Note: every value here is a machine-learned estimate of the named method's result; none was calculated or measured. Some random noise has been added.

With ML-estimated hybrid DFT (HSE06), the interstitial trapping energy for B at an interstitial site attached to a vacant site bordered by four Sn in substitutional positions in diamond cubic Si (remark: all defects neutral) is 4.7 eV.
ML-estimated hybrid DFT (HSE06) | the complex formed by As on the Ge site and Pd on the Si site (As_{Ge}–Pd_{Si}) in zincblende GeSi (F-43m, long-range-ordered alloy) | E_bind (neutral pair from neutral constituents, positive if bound) | 2.0 eV
With ML-estimated hybrid DFT (HSE06), the E_bind for neutral pair from neutral constituents (> 0 is attractive) for H_Ge-Feᵢ in germanium (Ge) is about 2.87 eV.
Property: binding energy (positive if they attract) (between neutral defects); system: Cr on Ge's site next to P on Si's site in zinc-blende SiGe (F-43m, an ordered alloy); ML-estimated hybrid DFT (HSE06) value: 1.9 eV.
Next is germanium (Ge) containing an extra Ru atom between lattice sites attached to the vacancy-centred In3V cluster, where ML-estimated hybrid DFT (HSE06) puts the interstitial trapping energy (energy before capture minus energy after, neutral charge states throughout) at 1.9 eV.
In the case of a substitutional hydrogen atom next to a substitutional bismuth atom in diamond-cubic Ge, the binding energy E_b (neutral defects, energy cost of separating the pair) from ML-estimated hybrid DFT (HSE06) is about 1.6 eV.
For the binding energy of the complex (neutral pair from neutral constituents, positive = bound) for a defect pair of a gallium substitutional and a bromine substitutional in germanium, the ML-estimated hybrid DFT (HSE06) value is 1.6 eV.
Modelling a single Cr interstitial added to a cluster of three Be substituted next to a vacancy in Ge (remark: all defects neutral) with ML-estimated hybrid DFT (HSE06), one finds that the interstitial-to-cluster binding energy is about 2.21 eV.
Q: What is the ML-estimated hybrid DFT (HSE06) binding energy of the added interstitial for silicon-I containing W at an interstitial site attached to a vacant site bordered by two Sn in substitutional positions (remark: all defects neutral)? A: about 2.7 eV.
The ML-estimated hybrid DFT (HSE06) functional places the total neutral-cluster binding energy for a complex of one vacancy and three Bi and one P on adjoining lattice sites in silicon (Si) at about 6.8 eV.
ML-estimated hybrid DFT (HSE06) binding energy Eb (neutral defects, energy released on pairing) for a nearest-neighbor Pt_{Si}–Bᵢ pair in elemental silicon: 2.0 eV.
Within the ML-estimated hybrid DFT (HSE06) approximation, the binding energy of the complex (energy cost of separating the pair) for neutral defects for the La-Zn pair (La$_{Si}$–Zn$_{i}$) in elemental silicon takes the value about 2.4 eV.
The predicted trap binding energy (last interstitial only, all species neutral, positive if trapped) for the Mn interstitial trapped by a vacancy with one Mg on neighbouring lattice sites in diamond cubic silicon, using ML-estimated hybrid DFT (HSE06), is about 2.28 eV.
The ML-estimated hybrid DFT (HSE06) functional places the interstitial-to-cluster binding energy for the complex formed when the W interstitial joins the vacancy-dopant cluster Sb3V in diamond cubic Si (remark: all defects neutral) at about 2.0 eV.
